Machine-learned estimates follow: all values approximate what the named method would give, and none is a calculation or measurement. Some random noise has been added.

The defect-defect binding energy obtained with ML-predicted HSE06 for the 1NN complex of the Y_Hf substitutional defect with Bi on the O sublattice in polar orthorhombic HfO2 (remark: all defects neutral) is 1.8 eV.
For the interfacial dopant segregation energy for one Se atom in place of a host Ge atom at the MoNi4/Ge(001) interface (remark: an idealized interface), the ML-predicted r2SCAN value is about -1.9 eV.
With ML-predicted r2SCAN, the relaxed separation work (lower of the values for leaving the impurity on the film or on the substrate) for the Nb(110)/Ti-ended 211 MAX-type Ti2AlN(0001) junction incorporating C at 0.20 monolayer coverage (remark: not checked against measurements) is 4.90 J/m².
System: the 1NN complex of one Si atom in place of a host Se atom with a single Pt atom replacing Mo in monolayer MoSe2; functional: ML-predicted HSE06; pair dissociation energy (energy needed to split the neutral pair into isolated neutral defects): 1.5 eV.
